Calculated results with some random noise added

alpha-quartz silica [P3_221], magnesium-on-silicon substitution adjacent to a lithium interstitial defect (Mg_Si–Li_i)
functional: approximate HSE06
remark: the host may rearrange around Mg_Si–Li_i(+2); the host may rearrange around Mg_Si(+1); a lower state of Mg_Si(+1) may be missing
binding energy of the complex ((Mg_Si-Li_i)^{+2} from Mg_Si^{+1} + Li_i^{+1}, isolated defects minus complex): 0.33 eV

rhombohedral YOF (yttrium oxyfluoride) [R-3m], migration of the tin interstitial, rhombohedral, q = +4
functional: approximate HSE06
remark: The r2SCAN search in the smaller supercell gave a path whose top lies 0.7 eV above this path's highest saddle in that same cell; In r2SCAN a form with the displaced host atom further from the guest, or the host further rearranged, lies up to 0.1 eV below the lowest compact form; In r2SCAN the search met a form with two or more host atoms on other elements' sites, 3.7 eV under the path's top; The r2SCAN search in 96 sites also met a path whose top is at only about 2.3 eV; The lowest form's or the saddle's largest moves, in the smaller cell and then in HSE06, add up to over 0.8 Å, so HSE06's value is less sure
E_mig within the (0 0 1) plane: 2.5 eV

wurtzite ZnO [P63mc], Li on Zn's site next to Li on Zn's site
functional: approximate HSE06
trap level Et − Ev (0/-1): -0.26 eV

bixbyite In2O3 [Ia-3], interstitial O
functional: approximate HSE06
trap level Et − Ev (0/-2): 2.72 eV

Ge [Fd-3m], Mo migration by the interstitial mechanism, diamond-cubic, charge +1, unpaired electrons: 1
functional: approximate r²SCAN
remark: The search reached its limit of time before it had tried every likely hop, so a lower path is likelier than usual; The program warned of excitonic_instability at the lowest form or on the highest hop, so an electronic state may not be the lowest; If the spin changes on the way, to 3 unpaired electrons, the barrier in r2SCAN could be as low as 0.68 eV; If the spin changes on the way, to 5 unpaired electrons, the barrier in r2SCAN in the smaller cell could be as low as 0.83 eV
3D migration barrier: 0.58 eV

bixbyite yttria, fluorine-on-oxygen substitution adjacent to an yttrium vacancy (FO–VY)
functional: approximate HSE06
remark: at or just beyond a band edge in HSE06
trap depth Ec − Et (-2/-4): -0.21 eV

β-Ga2O3 [C2/m], Mg on Ga's site next to Mg on Ga's site
functional: approximate HSE06
binding energy of the complex ((Mg_Ga-Mg_Ga)^{-2} from Mg_Ga^{-1} + Mg_Ga^{-1}, isolated defects minus complex): -0.33 eV

wurtzite AlN [P63mc], interstitial N next to interstitial N
functional: approximate HSE06
trap level Et − Ev (+2/+1): 2.06 eV